These calculated values have been blurred a little, so none is exact.

Approximate HSE06 with spin–orbit coupling valence band offset E$_{v}$(AlP) − E$_{v}$(Al$_{0.4375}$Ga$_{0.5625}$P) for the interface of AlP with Al$_{x}$Ga$_{1-x}$P (x = 0.4375) on a (110) GaP substrate: about -0.61 eV.
Using approximate HSE06 with spin–orbit coupling, we find that the valence band offset E$_{v}$(Si$_{0.875}$Ge$_{0.125}$) − E$_{v}$(Si$_{0.5625}$Ge$_{0.4375}$) for the interface of Si$_{1-x}$Ge$_{x}$ (x = 0.125) with Si$_{1-x}$Ge$_{x}$ (x = 0.4375) on a (001) Si$_{0.75}$Ge$_{0.25}$ substrate is -0.22 eV.
System: the interface of KNbO$_{3}$ with Sr$_{x}$Pb$_{1-x}$TiO$_{3}$ (x = 0.5) on a (001) KTaO$_{3}$ substrate; functional: approximate dielectric-dependent hybrid with spin–orbit coupling; valence band offset E$_{v}$(KNbO$_{3}$) − E$_{v}$(Sr$_{0.5}$Pb$_{0.5}$TiO$_{3}$): -0.9 eV.
The valence band offset E$_{v}$(In$_{0.4375}$Al$_{0.5625}$As) − E$_{v}$(In$_{0.5}$Ga$_{0.5}$As$_{0.3125}$P$_{0.6875}$) obtained with approximate HSE06 with spin–orbit coupling for the interface of In$_{x}$Al$_{1-x}$As (x = 0.4375) with In$_{0.5}$Ga$_{0.5}$As$_{0.3125}$P$_{0.6875}$ on a (110) GaAs substrate is 0.1 eV.
For CaHfO3/LaGa0.75In0.25O3 on SrTiO3(001), the approximate dielectric-dependent hybrid with spin–orbit coupling valence band offset E$_{v}$(CaHfO$_{3}$) − E$_{v}$(LaGa$_{0.75}$In$_{0.25}$O$_{3}$) is about -0.58 eV.
The approximate HSE06 with spin–orbit coupling functional places the valence band offset E$_{v}$(Zn$_{0.375}$Mg$_{0.625}$S$_{0.5}$Te$_{0.5}$) − E$_{v}$(Al$_{0.25}$Ga$_{0.75}$P$_{0.25}$Sb$_{0.75}$) for the interface of Zn$_{0.375}$Mg$_{0.625}$S$_{0.5}$Te$_{0.5}$ with Al$_{0.25}$Ga$_{0.75}$P$_{0.25}$Sb$_{0.75}$ on a (110) InP substrate at -1.44 eV.
The table lists the approximate HSE06 with spin–orbit coupling valence band offset E$_{v}$(AlAs$_{0.75}$P$_{0.25}$) − E$_{v}$(Al$_{0.5}$Ga$_{0.5}$As$_{0.5}$P$_{0.5}$) for the interface of AlAs$_{1-x}$P$_{x}$ (x = 0.25) with Al$_{0.5}$Ga$_{0.5}$As$_{0.5}$P$_{0.5}$ on a (001) GaP substrate as -0.3 eV.
For the interface of GaAs$_{1-x}$Sb$_{x}$ (x = 0.8125) with GaSb on a (110) GaSb substrate, we find the approximate HSE06 with spin–orbit coupling valence band offset E$_{v}$(GaAs$_{0.1875}$Sb$_{0.8125}$) − E$_{v}$(GaSb) to be about 0.02 eV.
Going by approximate HSE06 with spin–orbit coupling, the valence band offset E$_{v}$(ZnS$_{0.0625}$Te$_{0.9375}$) − E$_{v}$(Zn$_{0.75}$Mg$_{0.25}$Te) for the interface of ZnS$_{1-x}$Te$_{x}$ (x = 0.9375) with Zn$_{x}$Mg$_{1-x}$Te (x = 0.75) on a (001) GaSb substrate should be 0.09 eV.
The approximate HSE06 with spin–orbit coupling number for the valence band offset E$_{v}$(Ge) − E$_{v}$(Si$_{0.375}$Ge$_{0.625}$) of the interface of Ge with Si$_{1-x}$Ge$_{x}$ (x = 0.625) on a (001) Si$_{0.375}$Ge$_{0.625}$ substrate is about 0.3 eV.
What does approximate HSE06 with spin–orbit coupling give for the valence band offset E$_{v}$(Al$_{0.875}$Ga$_{0.125}$P) − E$_{v}$(Al$_{0.5}$Ga$_{0.5}$As$_{0.0625}$P$_{0.9375}$) of the interface of Al$_{x}$Ga$_{1-x}$P (x = 0.875) with Al$_{0.5}$Ga$_{0.5}$As$_{0.0625}$P$_{0.9375}$ on a (001) GaP substrate? about -0.54 eV.
At the approximate HSE06 with spin–orbit coupling level, the valence band offset E$_{v}$(MgTe) − E$_{v}$(Cd$_{0.75}$Mg$_{0.25}$Te) for the interface of MgTe with Cd$_{x}$Mg$_{1-x}$Te (x = 0.75) on a (001) CdTe substrate is -0.57 eV.
For the interface of KTa$_{x}$Nb$_{1-x}$O$_{3}$ (x = 0.75) with NaNbO$_{3}$ on a (001) SrTiO$_{3}$ substrate, the valence band offset E$_{v}$(KTa$_{0.75}$Nb$_{0.25}$O$_{3}$) − E$_{v}$(NaNbO$_{3}$) at the approximate dielectric-dependent hybrid with spin–orbit coupling level of theory is 0.17 eV.
The approximate HSE06 with spin–orbit coupling functional places the valence band offset E$_{v}$(In$_{0.625}$Ga$_{0.375}$As$_{0.5625}$Sb$_{0.4375}$) − E$_{v}$(InAs) for In0.625Ga0.375As0.5625Sb0.4375/InAs on InAs(001) at about 0.43 eV.
